Q: What does ML-r2SCAN+rVV10 with HSE06 band edges give for the copper gallium diselenide (110)/Sr<sub>2</sub>Sn(001) interface?
A: The band offset VBM(CuGaSe<sub>2</sub>) − VBM(Sr<sub>2</sub>Sn) is -1.05 eV.

Task: estimate the ML-r2SCAN result for a LaSbSe<sub>4</sub>(001) slab (space group P2<sub>1</sub>/m).
Answer: r²SCAN adsorption energy of O 1.29 eV